# Properties predicted by machine learning for possibly hypothetical materials (not simulated directly)

With ML-DFT (r2SCAN), we obtain for Mg2TiSn(SO4)6 (R3) an enthalpy of formation of -1.9 eV/atom.